Estimated by a model fitted to DFT

cubic TaIr3(111) deposited on orthorhombic OsAs2(010)
functional: ML-predicted r2SCAN+rVV10
remark: this method failed a lab check: work of separation
work of separation: 3.25 J/m²